ML-r2SCAN gives RhRu2YC in P4/mmm a G of 122 GPa. ML-r2SCAN+rVV10 predicts that Pb2CaS2Br2 in C2/m has a hole eff. mass of 1.0 m_0.